Machine-learning estimates, not calculations

4H-carborundum, silicon-site titanium adjacent to a cobalt interstitial
functional: surrogate HSE06 hybrid DFT
complex binding energy (Ti_Si′ + Co_i× ⇌ (Ti_Si-Co_i)′, positive = bound): 1.07 eV

gallium mononitride (GaN), gallium-site strontium adjacent to a nitrogen interstitial
functional: ML-predicted HSE06 hybrid DFT
complex binding energy (EF at midgap, positive = bound): 0.8 eV

m-hafnium(IV) oxide, hafnium-site silver adjacent to hafnium-site scandium
functional: ML-HSE06 hybrid DFT
remark: shallow levels aren't counted
transition level ε(3-/2-) measured down from the CBM: 3.65 eV

theta-aluminum(III) oxide, aluminum-site strontium adjacent to aluminum-site strontium
functional: ML-HSE06 hybrid DFT
complex binding energy (Sr_Al• + Sr_Al• ⇌ (Sr_Al-Sr_Al)••, positive = bound): 0.76 eV